Learned estimates of DFT results (not first-principles results):

Task: estimate the ML-r2SCAN+rVV10 result for the SrBi<sub>2</sub>Ta<sub>2</sub>O<sub>9</sub> (100)/CaTe (100) interface (remark: this method failed a lab check).
Answer: interfacial work of separation 0.98 J/m²

Q: What does ML-r2SCAN+rVV10 give for Fr<sub>2</sub>LaSbTe<sub>4</sub> (Pmm2)?
A: The G is 12.2 GPa.

Q: What does ML-r2SCAN give for the IrSn/InAlAs<sub>2</sub> (001) contact?
A: The interfacial energy γ is 0.81 J/m².

Q: What does ML-r2SCAN+rVV10 give for C5H5Br3GaN (P21/c)?
A: The G is 4.67 GPa.

Task: estimate the ML-r2SCAN+rVV10 result for amorphous 74.2HfO<sub>2</sub>-7.5Al<sub>2</sub>O<sub>3</sub>-11.8ZrO<sub>2</sub>-6.5TiO<sub>2</sub> (mol%) (remark: a learned potential made the glass).
Answer: E 148 GPa

Task: estimate the ML-r2SCAN result for the Si<sub>10</sub>V<sub>2</sub>W<sub>3</sub> (20-1) surface (C2/m).
Answer: E<sub>vac</sub> − E<sub>F</sub> 4.65 eV

Task: estimate the ML-r2SCAN with HSE06 band edges result for Br replacing O (Br<sub>O</sub>) in C<sub>9</sub>H<sub>9</sub>N<sub>5</sub>O<sub>3</sub> (Cc) (in the growth that favours it most) (remark: further charges may be stable).
Answer: ΔH<sub>f</sub> (E<sub>F</sub> = E<sub>VBM</sub> + E<sub>g</sub>/2) 2.33 eV

Q: What does ML-GW (G0W0 from r2SCAN) give for lanthanum scandium oxide (LaScO<sub>3</sub>) (Pnma)?
A: The estimated band-gap energy is 6.66 eV.

Task: estimate the ML-r2SCAN with hybrid band edges result for a-Hf<sub>0.7</sub>Sm<sub>0.3</sub>O<sub>1.85</sub>/monolayer WSe<sub>2</sub> (remark: a learned potential made the glass; this method failed a lab check; 4f levels left out).
Answer: CBM of Hf<sub>0.7</sub>Sm<sub>0.3</sub>O<sub>1.85</sub> relative to WSe<sub>2</sub> 2.04 eV

Q: What does ML-r2SCAN give for Sm2As4O9 (P-1)?
A: The electron effective mass m* is 1.99 mₑ.

Task: estimate the ML-r2SCAN result for C<sub>4</sub>GaV<sub>8</sub> (P4<sub>3</sub>32).
Answer: G 117 GPa

Q: What does ML-revTPSS give for AuV (Pnma)?
A: The E<sub>form</sub> is -0.03 eV per atom.

Q: What does ML-r2SCAN with HSE06 band edges give for the CaGe<sub>2</sub>/InGaAs<sub>2</sub> (001) contact (remark: this method failed a lab check)?
A: The barrier height Φ<sub>Bn</sub> is -0.40 eV.

Task: estimate the ML-r2SCAN+U result for B<sub>2</sub>Cr<sub>2</sub>NbO<sub>14</sub>W<sub>2</sub> (P4<sub>2</sub>nm).
Answer: compression modulus 240 GPa

Q: What does ML-r2SCAN give for Ba<sub>2</sub>Ge<sub>9</sub>Pt<sub>4</sub>Si<sub>3</sub>Sr<sub>6</sub> (C2/m)?
A: The electron-phonon resistivity at 300 K is 76 micro-ohm cm.

Task: estimate the ML model of a dielectric-dependent hybrid with spin–orbit coupling result for the interface of AgNbO3 with LaScO3, pseudomorphic on BiAl0.25Sc0.75O3(001) (remark: this method failed a lab check).
Answer: CBM of LaScO<sub>3</sub> relative to AgNbO<sub>3</sub> 3.15 eV